Estimates for ideal, clean interfaces

[ML-estimated r2SCAN+rVV10] P4/nmm AgLaOS(001) grown on Fd-3m Ge(110): separation work = 1.23 J m⁻²